Estimated by a model fitted to DFT

Pm-3n Nb3Ge (100)/C2/c LuNbO4 (010) interface | ML-r²SCAN+rVV10 (remark: this method failed a lab check: work of separation) | work of interfacial separation: 1.7 J/m²
Pm-3m Ni3Si(110) on P63/mmc Mg(10-10) | ML-r²SCAN+rVV10 | work of interfacial separation: 3.2 J/m²
Fm-3m Co2MnSi (111)/Fm-3m K2Te (111) interface | ML-r²SCAN+rVV10 (remark: this method failed a lab check: work of separation) | work of interfacial separation: 0.8 J/m²
P63/mmc Co (0001)/P4/mcc NbTe4 (100) interface | ML-r²SCAN+rVV10 | work of interfacial separation: 1.4 J/m²
Fm-3m VN (100)/C2/c Ba2ZnO3 (001) interface | ML-r²SCAN+rVV10 (remark: this method failed a lab check: work of separation) | work of interfacial separation: 1.3 J/m²
P4mm PbTiO3 (100)/Fm-3m Cs2TeCl6 (110) interface | ML-r²SCAN+rVV10 | work of interfacial separation: 0.3 J/m²
I4/mmm RbAgO(110) on P63mc AlN(11-20) | ML-r²SCAN+rVV10 | work of interfacial separation: 0.8 J/m²
P63/mmc Ti2GaN (0001)/Fm-3m LaMg3 (111) interface | ML-r²SCAN+rVV10 | work of interfacial separation: 2.8 J/m²
P2/c LuTaO4 (010)/R-3m BaNiF6 (10-10) interface | ML-r²SCAN+rVV10 | work of interfacial separation: 0.7 J/m²
Fm-3m LaS(100) on Fm-3m PbTe(100) | ML-r²SCAN+rVV10 (remark: this method failed a lab check: work of separation) | work of interfacial separation: 0.8 J/m²
Pm-3m Ni3Si (111)/P63/mmc Mg (0001) interface | ML-r²SCAN+rVV10 | work of interfacial separation: 2.6 J/m²
Pnma IrGe (001)/P6/mmm YB2 (10-10) interface | ML-r²SCAN+rVV10 | work of interfacial separation: 3.8 J/m²
I4/mcm Mo2B (001)/Aem2 Bi2TeO5 (100) interface | ML-r²SCAN+rVV10 (remark: this method failed a lab check: work of separation) | work of interfacial separation: 2.9 J/m²
Fm-3m NdSb(100) on Fm-3m PaN(100) | ML-r²SCAN+rVV10 | work of interfacial separation: 1.3 J/m²
P63/mmc Hf(10-11) on P6/mmm NdGa2(10-11) | ML-r²SCAN+rVV10 | work of interfacial separation: 3 J/m²
Im-3m W (110)/I222 Ag2BaSnS4 (010) interface | ML-r²SCAN+rVV10 (remark: this method failed a lab check: work of separation) | work of interfacial separation: 2.4 J/m²
R-3m HgIn (01-12)/Fm-3m YB12 (100) interface | ML-r²SCAN+rVV10 | work of interfacial separation: 1.6 J/m²
Im-3m Na (110)/P6/mmm BaAg5 (11-21) interface | ML-r²SCAN+rVV10 | work of interfacial separation: 1 J/m²
P63/mcm Hf5Ge3 (0001)/R-3m RbHoO2 (10-14) interface | ML-r²SCAN+rVV10 (remark: this method failed a lab check: work of separation) | work of interfacial separation: 1.7 J/m²
P4/mbm Hf3Si2 (110)/P4/mmm MnPt (101) interface | ML-r²SCAN+rVV10 | work of interfacial separation: 3.8 J/m²
Fm-3m NbC (100)/Pbam Ti9Se2 (010) interface | ML-r²SCAN+rVV10 | work of interfacial separation: 2.3 J/m²
I41md NbP(103) on Pnma Ca3SiO(100) | ML-r²SCAN+rVV10 (remark: this method failed a lab check: work of separation) | work of interfacial separation: 1.4 J/m²
Fm-3m Pb(111) on Im-3m W(111) | ML-r²SCAN+rVV10 | work of interfacial separation: 2.7 J/m²
P-3m1 Ta2C (0001)/Pm-3m SrHg (100) interface | ML-r²SCAN+rVV10 | work of interfacial separation: 2.6 J/m²
Im-3m Ta (110)/I4/m Ti5Se4 (110) interface | ML-r²SCAN+rVV10 | work of interfacial separation: 2.4 J/m²
C2/c YNbO4 (22-1)/P-3m1 Sm2O2S (0001) interface | ML-r²SCAN+rVV10 | work of interfacial separation: 1.7 J/m²
P63/mmc Ru (10-10)/Pnnm In4Se3 (100) interface | ML-r²SCAN+rVV10 (remark: this method failed a lab check: work of separation) | work of interfacial separation: 2.7 J/m²
I41/amd YVO4 (110)/I41/amd YPO4 (110) interface | ML-r²SCAN+rVV10 | work of interfacial separation: 1.4 J/m²
Cmc21 MoP2 (010)/Fd-3m Ge (111) interface | ML-r²SCAN+rVV10 (remark: this method failed a lab check: work of separation) | work of interfacial separation: 1.5 J/m²
P21/m Ta2Se3 (10-1)/P63/mmc Tl (10-11) interface | ML-r²SCAN+rVV10 | work of interfacial separation: 0.6 J/m²
Fm-3m ThSe (100)/P42/mnm ZnF2 (101) interface | ML-r²SCAN+rVV10 (remark: this method failed a lab check: work of separation) | work of interfacial separation: 1.2 J/m²
I-42m Cu2CdSnTe4(001) on Cmcm InI(001) | ML-r²SCAN+rVV10 | work of interfacial separation: 0.3 J/m²